Surrogate-model predictions

m-hafnium oxide, complex of a N interstitial defect and Hf-site Ca
functional: estimated HSE06
remark: shallow levels aren't counted
trap depth E_c − E_t (-/0): 3.19 eV

4H-SiC in P63mc, Mg on Si's site next to interstitial Na
functional: estimated HSE06
binding energy E_b (> 0 is attractive) for Mg_Si[2-] + Naᵢ[+] ⇌ (Mg_Si–Naᵢ)[-]: 1.38 eV